These calculated values have been blurred a little, so none is exact.

Evaluating the binding energy for Sn$_\text{Hf}$[+] + N$_\text{i}$[3+] + h⁺ ⇌ (Sn$_\text{Hf}$-N$_\text{i}$)[5+] (isolated defects minus complex) for a pair made of N at an interstitial site and a Sn dopant on a Hf site in monoclinic hafnia (remark: Sn_Hf–N_i(+5) may not be converged; N_i can rearrange into a lower defect) with approximate hybrid DFT (HSE06) gives about 0.17 eV.
If you need the binding energy for Mg$_\text{Zn}$[0] + F$_\text{i}$[+] ⇌ (Mg$_\text{Zn}$-F$_\text{i}$)[+] (isolated defects minus complex) for a pair made of F at an interstitial site and a Mg dopant on a Zn site in IGZO (InGaZnO$_4$) (P2/m, no. 10, ordered alloy phase) (remark: Mg_Zn–F_i(+1) can rearrange into a lower defect; Mg_Zn–F_i can rearrange into a lower defect; the host may rearrange around Mg_Zn–F_i(+1); F_i(+1) can rearrange into a lower defect; F_i can rearrange into a lower defect), approximate PBE0 gives 0.9 eV.
The value we adopt for the approximate DFT (r2SCAN) binding energy for Lu$_\text{Hf}$[−] + Li$_\text{i}$[−] ⇌ (Lu$_\text{Hf}$-Li$_\text{i}$)[2−] (isolated defects minus complex) of a pair made of Li at an interstitial site and a Lu dopant on a Hf site in monoclinic hafnia (P2$_1$/c, no. 14) (remark: some electrons of Lu_Hf–Li_i(-2) may be the host's own; some electrons of Li_i(-1) may be the host's own) is -0.06 eV.
With approximate PBE0, the binding energy for F$_\text{O}$[+] + V$_\text{O}$[+] ⇌ (F$_\text{O}$-V$_\text{O}$)[2+] (isolated defects minus complex) for a pair made of an O-site vacancy and a F dopant on an O site in bixbyite indium(III) oxide is -0.02 eV.
Our approximate hybrid DFT (HSE06) estimate of the binding energy for E$_F$ at midgap (isolated defects minus complex) for a pair made of a monovacancy and P at a substitutional site in diamond cubic silicon is 1.4 eV.
If approximate DFT (r2SCAN) is used for a pair made of a F dopant on an O site and an Al dopant on a Ge site in quartz-type germania, the resulting binding energy for Al$_\text{Ge}$[0] + F$_\text{O}$[+] ⇌ (Al$_\text{Ge}$-F$_\text{O}$)[+] (isolated defects minus complex) is about 0.6 eV.
For a pair made of a Si dopant on a Hf site and a N dopant on an O site in baddeleyite-type hafnia (remark: some electrons of N_O–Si_Hf(-3) may be the host's own; some electrons of Si_Hf(-2) may be the host's own), approximate PBE0 gives the binding energy for N$_\text{O}$[−] + Si$_\text{Hf}$[2−] ⇌ (N$_\text{O}$-Si$_\text{Hf}$)[3−] (isolated defects minus complex) as -1.0 eV.
The approximate hybrid DFT (HSE06) functional places the binding energy for V$_\text{Ge}$[−] + H$_\text{i}$[+] ⇌ (V$_\text{Ge}$-H$_\text{i}$)[0] (isolated defects minus complex) for a vacancy of Ge next to interstitial H in diamond-cubic Ge (Fd-3m) at 2.20 eV.
Within approximate hybrid DFT (HSE06), the binding energy for Li$_\text{Ga}$[0] + S$_\text{O}$[4+] ⇌ (Li$_\text{Ga}$-S$_\text{O}$)[4+] (isolated defects minus complex) for a pair made of a S dopant on an O site and a Li dopant on a Ga site in beta-gallium(III) oxide (C2/m, no. 12) (remark: Li_Ga–S_O(+4) has rearranged away from the named sites; S_O(+4) may not be converged; the host may rearrange around S_O(+4)) comes to about 6.50 eV.
Approximate PBE0 binding energy for La$_\text{Al}$[0] + V$_\text{O}$[+] ⇌ (La$_\text{Al}$-V$_\text{O}$)[+] (isolated defects minus complex) for a pair made of an O-site vacancy and a La dopant on an Al site in alpha-aluminum oxide: about 1.83 eV.
For a pair made of a P dopant on a C site and a Be dopant on a Si site in 4H-silicon carbide, the binding energy for Be$_\text{Si}$[2−] + P$_\text{C}$[+] ⇌ (Be$_\text{Si}$-P$_\text{C}$)[−] (isolated defects minus complex) expected from approximate hybrid DFT (HSE06) is about 1.77 eV.
Approximate hybrid DFT (HSE06) predicts the binding energy for Zn$_\text{Ga}$[−] + F$_\text{i}$[+] ⇌ (Zn$_\text{Ga}$-F$_\text{i}$)[0] (isolated defects minus complex) for a pair made of F at an interstitial site and a Zn dopant on a Ga site in hexagonal gallium nitride (remark: Zn_Ga–F_i can rearrange into a lower defect; F_i can rearrange into a lower defect) to be 0.90 eV.
For N on O's site next to interstitial H in cubic Y2O3 (Ia-3), we find the approximate DFT (r2SCAN) binding energy for N$_\text{O}$[−] + H$_\text{i}$[+] ⇌ (N$_\text{O}$-H$_\text{i}$)[0] (isolated defects minus complex) to be 2.21 eV.
At the approximate DFT (r2SCAN) level, the binding energy for Ga$_\text{In}$[0] + O$_\text{i}$[2+] ⇌ (Ga$_\text{In}$-O$_\text{i}$)[2+] (isolated defects minus complex) for a pair made of a native O interstitial and a Ga dopant on an In site in bixbyite indium(III) oxide is 0.8 eV.
Turning to a vacancy of O next to a vacancy of O in HfO2 (Pca21), the approximate DFT (r2SCAN) binding energy for V$_\text{O}$[−] + V$_\text{O}$[−] ⇌ (V$_\text{O}$-V$_\text{O}$)[2−] (isolated defects minus complex) amounts to about 0.4 eV.
Approximate DFT (r2SCAN) puts the binding energy for Ga$_\text{Ti}$[−] + Ga$_\text{Ti}$[−] ⇌ (Ga$_\text{Ti}$-Ga$_\text{Ti}$)[2−] (isolated defects minus complex) for a pair made of a Ga dopant on a Ti site and a Ga dopant on a Ti site in rutile (titanium dioxide) (remark: sensitive to the host's soft mode; Ga_Ti–Ga_Ti can rearrange into a lower defect) at 0.1 eV.
We report the approximate hybrid DFT (HSE06) binding energy for Al$_\text{Si}$[0] + Zr$_\text{Si}$[0] ⇌ (Al$_\text{Si}$-Zr$_\text{Si}$)[0] (isolated defects minus complex) for a pair made of a Zr dopant on a Si site and an Al dopant on a Si site in alpha-quartz silica (P3$_2$21, no. 154) as 0.1 eV.
For C on O's site next to Lu on Hf's site in monoclinic HfO2 (P21/c), the approximate DFT (r2SCAN) binding energy for C$_\text{O}$[2−] + Lu$_\text{Hf}$[−] ⇌ (C$_\text{O}$-Lu$_\text{Hf}$)[3−] (isolated defects minus complex) is -0.83 eV.
